Machine-learning estimates, not calculations

| crystal | method | remark | result |
|---|---|---|---|
| Pnma IrSi(011) on Cmcm SrSn(010) | surrogate r²SCAN+rVV10 | - | work of separation per unit area 1.52 J/m2 |
| Fe3Al(110) (Fm-3m)/KHoS2(10-14) (R-3m) interface | surrogate r²SCAN+rVV10 | this method failed a lab check: work of separation | work of separation per unit area 1.42 J/m2 |
| Sc2Te3(001) (Fddd)/AgLaOS(102) (P4/nmm) interface | surrogate r²SCAN+rVV10 | - | work of separation per unit area 0.81 J/m2 |
| Ta(100) (Im-3m)/CoSn2(100) (I4/mcm) interface | surrogate r²SCAN+rVV10 | - | work of separation per unit area 2.92 J/m2 |
| Pt(001)/CaWO4(112) interface | surrogate r²SCAN+rVV10 | this method failed a lab check: a work of adhesion's change between two substrates | interface separation energy 0.82 J/m2 |
| ThGe(100) (Fm-3m)/LiF(100) (Fm-3m) interface | surrogate r²SCAN+rVV10 | this method failed a lab check: work of separation | work of separation per unit area 0.47 J/m2 |
| Tm(10-11) (P63/mmc)/RhSi(100) (P213) interface | surrogate r²SCAN+rVV10 | - | work of separation per unit area 3.73 J/m2 |
| Ir(111) on ReB2(11−20) (rhenium diboride structure) | surrogate r²SCAN+rVV10 | this method has passed no lab check, and failed one on pairs that react | interface separation energy 5.28 J/m2 |